ML-r2SCAN predicts that the (130) facet of TaNb₄W₃ (Pmna) has a work function Φ of 4.19 eV.
ML-r²SCAN+rVV10 gives the neutral rubidium vacancy (VRb) in RbLaSiTe₄ (Pnma) (in the rubidium-rich limit) an E_form of 3.36 eV.
ML-HSE06 with spin–orbit coupling gives the InₓAl₁₋ₓAs (x = 0.25)–Hg₀.₃₇₅Zn₀.₆₂₅S₀.₆₈₇₅Se₀.₂₅Te₀.₀₆₂₅ heterointerface on a (001) GaAs substrate (remark: this method failed a lab check) a band offset CBM(Hg₀.₃₇₅Zn₀.₆₂₅S₀.₆₈₇₅Se₀.₂₅Te₀.₀₆₂₅) − CBM(In₀.₂₅Al₀.₇₅As) of -0.87 eV.
ML-r2SCAN gives CuBeGePN4 (I-4) an effective mass of holes of 1.90 mₑ.
ML-r2SCAN predicts that Li3Zr4F19 (P-1) has an effective mass of electrons of 16.9 mₑ.
ML-HSE06 gives Ba2Zn3Se5 (Cmc21) a predicted bandgap of 2.34 eV.
an ML model of a dielectric-dependent hybrid with spin–orbit coupling gives the β-(AlₓGa₁₋ₓ)₂O₃ (x = 0.625)–β-(AlₓGa₁₋ₓ)₂O₃ (x = 0.75) heterointerface on a (010) β-Al₀.₅Ga₁.₅O₃ substrate (remark: this method failed a lab check) a band offset CBM(β-Al₁.₅Ga₀.₅O₃) − CBM(β-Al₁.₂₅Ga₀.₇₅O₃) of 0.18 eV.
ML-r2SCAN gives Ba₂CuTaO₆ (P4/mmm) a predicted bandgap of 0.14 eV.
ML-r2SCAN predicts that Hf₇TiHg₂₄S₃₂ (C2/m) has a ρ(300 K) of 113 μΩ cm.
ML-r2SCAN predicts that Lu₂ZnO₄ (Pmn2₁) has a static dielectric constant κ of 13.6.
ML-r²SCAN+rVV10 predicts that Al (111) on an Y₂Si₂O₇ (110) substrate (remark: this method failed a lab check) has an interface separation energy of 0.84 J m⁻².
an ML model of the study of adsorption in HSE06 (starting from r²SCAN's structures) gives the (110) facet of Mg₂Ni₆Ga₅ (Pm-3) a HSE06 adsorption energy of H of -0.77 eV.
ML-r²SCAN+rVV10 predicts that KBiTeS (P2₁/c) has an effective mass of holes of 1.21 mₑ.
ML-r2SCAN gives the a-HfO₂–Sn₃Ir interface (remark: a learned potential made the glass; this method failed a lab check) an eWF of 4.24 eV.
ML-r²SCAN+rVV10 predicts that a Zn (10-10) contact to SnO monolayer has an unrelaxed work of separation W_sep of 0.36 J m⁻².
ML-r²SCAN, quasi-harmonic to first order predicts that InAlCO (P63mc) has an αV/3 at 300 K (r2SCAN) of 4.6 ppm/°C.
ML-r²SCAN+rVV10 gives C₈H₄CuN₄YSn₄ (P4₂/mmc) (remark: without LO-TO splitting) a maximum zone-center phonon frequency (no LO-TO splitting) of 3021 cm^-1.
ML-PBEsol gives K₂Cd₄AgAu (P-42m) a ρ(300 K) of 21.2 μΩ cm.
ML-HSE06 gives Mn₃TaSe₈ (C2/m) an E_form of -0.71 eV/atom.
ML-r²SCAN+rVV10 gives Zn₆Cd₄As₃P₂N₁₅ (P1) an isotope-pure κph at T = 300 K, averaged over directions (BTE, r2SCAN) of 9.9 W m-1 K-1.
ML-r²SCAN with HSE06 band edges gives a substitutional lithium impurity at the zinc site (LiZn) in Zn₄O(AsO₄)₂ (P2₁/c) (at the allowed chemical potentials that minimize its formation energy) (remark: further charges may be stable) a defect formation energy at mid-gap of 1.06 eV.
ML-r²SCAN+rVV10 gives CsLuS₂ (R-3m) a predicted bandgap of 2.37 eV.
ML-r²SCAN+rVV10 predicts that a-P₀.₆Si₀.₃₂Hf₀.₀₈O₂.₃ (remark: a learned potential made the glass) has a tensile modulus of 60 GPa.
ML-r²SCAN+rVV10 gives Ca₂MgGeSe₅ (Cmc2₁) a predicted bandgap of 0.41 eV.
an ML model of a dielectric-dependent hybrid with spin–orbit coupling predicts that the KNbO₃–BaSnO₃ heterointerface on a (001) LSAT substrate (remark: this method failed a lab check) has a band offset VBM(KNbO₃) − VBM(BaSnO₃) of 0.44 eV.
ML-r2SCAN predicts that Ta₁₉Nb₄B₃₆W₈ (R-3m) has a predicted bandgap of 0.00 eV.
ML-HSE06 with spin–orbit coupling predicts that the Al₀.₄₃₇₅Ga₀.₅₆₂₅P₀.₈₁₂₅Sb₀.₁₈₇₅–Al₀.₀₆₂₅Ga₀.₉₃₇₅As₀.₃₇₅P₀.₆₂₅ heterointerface on a (001) Si₀.₂₈₁₂₅Ge₀.₇₁₈₇₅ substrate (remark: this method failed a lab check) has a band offset CBM(Al₀.₀₆₂₅Ga₀.₉₃₇₅As₀.₃₇₅P₀.₆₂₅) − CBM(Al₀.₄₃₇₅Ga₀.₅₆₂₅P₀.₈₁₂₅Sb₀.₁₈₇₅) of 0.15 eV.
ML-r2SCAN gives BeGaAlGeN₄ (I-4) an effective mass of holes of 1.09 mₑ.
ML-r²SCAN+rVV10 predicts that a-Ge₀.₄₁Sb₀.₁₉S₀.₄ (remark: a learned potential made the glass) has a tensile modulus of 36.1 GPa.
ML-r2SCAN gives the (110) facet of Ti₉Ga₂Al (P4/mmm) a surface energy of 2.10 J m⁻².
ML-HSE06 predicts that a substitutional zirconium impurity at the yttrium site (Zr_Y) in YVO₄ (I4₁/a) (remark: further charges may be stable) has a (+/0) CTL above the VBM of 3.24 eV.
ML-r²SCAN+rVV10 with HSE06 band edges gives the L12 HfIr₃ (100)/cubic MgS (100) interface, lattice match 2 (remark: this method failed a lab check) a Schottky barrier Φn of 0.93 eV.